Crystal & Space group & System & Theory & Remark & Result \\
\hline
SrO & Fm-3m, no. 225 & Gd_Sr, at the allowed chemical potentials that minimize its formation energy & ML-r2SCAN with HSE06 band edges & further charges may be stable & defect formation energy at the valence band maximum (q = 0) 0.55 eV \\
TiTa5Mo6 & Immm, no. 71 & - & ML-DFT (r2SCAN) & - & reflectivity at the dip 47.3 % \\